Calculated results with some random noise added

At the approximate HSE06 level, the first-neighbour pair formed by the N_i defect and H at an interstitial site in m-HfO2 (remark: H_i–N_i(-2) can rearrange into a lower defect; the host may rearrange around H_i–N_i(-2); the host may rearrange around H_i–N_i(-4); H_i–N_i(-4) may not be converged; H_i–N_i can rearrange into a lower defect) shows a E(-2/-4) − E_VBM of 5.14 eV.

According to approximate HSE06, Ca on Al's site next to a vacancy of Al in alpha-Al2O3 (R-3c) (remark: Ca_Al–v_Al(-4) may not be converged; Ca_Al–v_Al can rearrange into a lower defect) has a ε(-3/-4) referenced to the valence band edge of 2.46 eV.